Surrogate-model predictions

{"formula": "cubic Ca(111)/tetragonal MgF2(101)", "xc": "ML-r²SCAN+rVV10", "remark": "this method failed a lab check: work of separation", "work of separation [J/m²]": 0.72}
{"formula": "cubic SrMnO3(100)/tetragonal Zr3GeO8(001)", "xc": "ML-r²SCAN+rVV10", "work of separation [J/m²]": 1.76}
{"formula": "trigonal Ni2In3(10-10)/cubic PbS(111)", "xc": "ML-r²SCAN+rVV10", "remark": "this method failed a lab check: work of separation", "work of separation [J/m²]": 1}
{"formula": "Pm-3n V3Ge(110) on P-62m Yb3Si5(10-11)", "xc": "ML-r²SCAN+rVV10", "work of separation [J/m²]": 4.32}
{"formula": "P4mm BaTiO3(110) on Fm-3m K2Te(110)", "xc": "ML-r²SCAN+rVV10", "work of separation [J/m²]": 0.73}
{"formula": "cubic ThN(111)/hexagonal VP(10-10)", "xc": "ML-r²SCAN+rVV10", "work of separation [J/m²]": 2.89}
{"formula": "hexagonal TiB2(0001)/B27-TiB(101)", "xc": "ML-r²SCAN+rVV10", "work of separation [J/m²]": 6.69}
{"formula": "cubic Sc3InN(100)/rhombohedral Ca2Pt3O8(0001)", "xc": "ML-r²SCAN+rVV10", "remark": "this method failed a lab check: work of separation", "work of separation [J/m²]": 5.67}
{"formula": "hexagonal TaB2(10-11)/rhombohedral La2GeI2(0001)", "xc": "ML-r²SCAN+rVV10", "remark": "this method failed a lab check: work of separation", "work of separation [J/m²]": 0.34}
{"formula": "TiO2(101) (I4_1/amd)/γ-Sr2GeSe4(100)", "xc": "ML-r²SCAN+rVV10", "work of separation [J/m²]": 0.61}
{"formula": "TaN(10-10) (P-62m)/antifluorite K2S(110)", "xc": "ML-r²SCAN+rVV10", "remark": "this method failed a lab check: work of separation", "work of separation [J/m²]": 1.81}
{"formula": "tetragonal MnIr(110)/cubic VH2(111)", "xc": "ML-r²SCAN+rVV10", "work of separation [J/m²]": 3.57}
{"formula": "cubic GaAs(110)/fergusonite GdNbO4(010)", "xc": "ML-r²SCAN+rVV10", "work of separation [J/m²]": 0.34}
{"formula": "Pm-3m ZrRh3(100) on Fd-3m ZrMo2(111)", "xc": "ML-r²SCAN+rVV10", "work of separation [J/m²]": 5.53}
{"formula": "Pm-3m NiAl(110) on P63/mmc Lu(10-10)", "xc": "ML-r²SCAN+rVV10", "work of separation [J/m²]": 3.08}
{"formula": "Fm-3m Pd(111) on P63/mmc K3P(10-10)", "xc": "ML-r²SCAN+rVV10", "remark": "this method failed a lab check: work of separation", "work of separation [J/m²]": 0.87}
{"formula": "orthorhombic Ti3B4(001)/cubic ZnGa2O4(111)", "xc": "ML-r²SCAN+rVV10", "remark": "this method failed a lab check: work of separation", "work of separation [J/m²]": 3.11}
{"formula": "tetragonal NbTe4(111)/orthorhombic BaCu2Se2(001)", "xc": "ML-r²SCAN+rVV10", "remark": "this method failed a lab check: work of separation", "work of separation [J/m²]": 0.72}
{"formula": "Heusler Co2MnSn(110)/cubic CaS(100)", "xc": "ML-r²SCAN+rVV10", "remark": "this method failed a lab check: work of separation", "work of separation [J/m²]": 0.87}
{"formula": "Al3Sc(111) on SiO2(0001) (quartz type)", "xc": "ML-r²SCAN+rVV10", "remark": "this method failed a lab check: a work of adhesion's change between two substrates", "work of separation [J/m²]": 0.3}
{"formula": "orthorhombic Cr3C2(001)/palmierite-type Ba3V2O8(01-15)", "xc": "ML-r²SCAN+rVV10", "remark": "this method failed a lab check: work of separation", "work of separation [J/m²]": 1.56}
{"formula": "Fm-3m Pd(100) on F-43m InAs(100)", "xc": "ML-r²SCAN+rVV10", "remark": "this method failed a lab check: work of separation", "work of separation [J/m²]": 3.29}
{"formula": "Fd-3m LiZn(111) on Pm-3m TiRe(110)", "xc": "ML-r²SCAN+rVV10", "work of separation [J/m²]": 2.71}
{"formula": "cubic SrPd2(110)/CsCl-type TbZn(110)", "xc": "ML-r²SCAN+rVV10", "work of separation [J/m²]": 2.65}
{"formula": "P63/mmc Nb2GaC(0001) on Pm-3m VRh3(111)", "xc": "ML-r²SCAN+rVV10", "work of separation [J/m²]": 5.51}
{"formula": "Pm-3m NdB6(111) on P63/mmc MoSe2(0001)", "xc": "ML-r²SCAN+rVV10", "remark": "this method failed a lab check: work of separation", "work of separation [J/m²]": 0.47}
{"formula": "hexagonal ZrNi3(0001)/NaTl-type LiGa(111)", "xc": "ML-r²SCAN+rVV10", "work of separation [J/m²]": 1.84}
{"formula": "hexagonal YB2(10-10)/rhombohedral RbTmS2(0001)", "xc": "ML-r²SCAN+rVV10", "remark": "this method failed a lab check: work of separation", "work of separation [J/m²]": 0.65}
{"formula": "orthorhombic PtGe(001)/fcc Au(110)", "xc": "ML-r²SCAN+rVV10", "work of separation [J/m²]": 2.17}
{"formula": "Fd-3m ZrMo2(110) on Pnma Ca2GeO4(010)", "xc": "ML-r²SCAN+rVV10", "remark": "this method failed a lab check: work of separation", "work of separation [J/m²]": 1.78}
{"formula": "cubic Ta3Al2C(100)/tetragonal TaMoN(001)", "xc": "ML-r²SCAN+rVV10", "work of separation [J/m²]": 2.92}
{"formula": "I4/mcm Fe2B(001) on R-3m Bi2Te2Se(0001)", "xc": "ML-r²SCAN+rVV10", "remark": "this method failed a lab check: work of separation", "work of separation [J/m²]": 1.68}